ML estimates for known or invented materials (not simulated directly)

With ML-r²SCAN+U, we obtain for Ba<sub>2</sub>FeO<sub>6</sub>Sc (space group Fm-3m) a m<sub>h</sub> of 2.27 m_e.